Machine-learning estimates for possibly hypothetical materials (not simulated directly)

Calculations on rhombohedral HfTiCo4Bi2 (space group R-3m) with ML-r²SCAN+rVV10 yield an estimated band gap of 0.0 eV. Calculations on Cmcm Hf3AlN(010) on I-42m Ag2BaGeS4(001) with ML-r²SCAN+rVV10 (remark: this method failed a lab check) yield a work of separation of 3.0 J m⁻². With an ML model of the study of adsorption in HSE06+D4 (starting from r²SCAN's structures), we obtain for the (0001) surface plane of rhombohedral dysprosium oxide (space group R-3c) a F* adsorption energy ΔE_ads (hybrid DFT, HSE06+D4) of 0.2 eV. Calculations on monolayer GaTe on Ru(0001) with ML-r²SCAN+rVV10 yield an unrelaxed separation energy per unit area of 1.4 J m⁻². With ML-r2SCAN, we obtain for Bi and Pb on each other's sites in KTi2Bi2PbO10 (space group P2/c) (charge: 0) a ΔE for site exchange of a nearby atom pair of 0.0 eV. Calculations on a cubic ThN(110)/cubic La2Zr2O7(110) junction with ML-r²SCAN+rVV10 (remark: this method failed a lab check) yield a work of separation of 1.3 J m⁻². Calculations on the cubic Ag(100)/cubic AlP(100) interface with ML-r²SCAN+rVV10 with HSE06 band edges (remark: this method failed a lab check) yield an electron injection barrier of 0.9 eV. With ML-r2SCAN, we obtain for the (100) surface plane of orthorhombic Zr2Rh3Pt3 (space group Pmmm) a γ_surf of 2.4 J m⁻². With ML-r2SCAN, we obtain for a neutral In vacancy in In2GeO (space group R-3m) (In-rich) a formation enthalpy of 0.9 eV. With ML-HSE06+SOC, we obtain for In0.0625Ga0.9375As/In0.4375Ga0.5625P on GaAs(001) (remark: this method failed a lab check) a CBO (In0.4375Ga0.5625P − In0.0625Ga0.9375As) of 0.3 eV. With ML-r2SCAN, we obtain for amorphous Al77La23 oxynitride with 45% N (remark: a learned potential made the glass) an ε(0) of 14. Calculations on a single In ↔ Pt site swap in orthorhombic BaPtIn (space group Pnma) (charge: 0) with ML-r2SCAN yield a ΔE for site exchange of a nearby atom pair of 1.3 eV. With ML-r²SCAN+rVV10, we obtain for tetragonal Cs2InGaSe4 (space group P4_2mc) a κ_L (avg., isotopically pure, 300 K, r2SCAN-BTE) of 0.6 W/mK. With ML-r²SCAN+U, we obtain for Pb4ScMoO8 (space group P2/m) an average electron effective mass of 1.0 mₑ. Calculations on triclinic CsBiTeS (space group P-1) with ML-HSE06 yield an estimated band gap of 1.8 eV. Calculations on melt-quenched amorphous Sn0.64In0.22Hf0.14O1.89 with ML-r²SCAN+rVV10 (remark: a learned potential made the glass) yield a ρ of 7.1 g cm⁻³.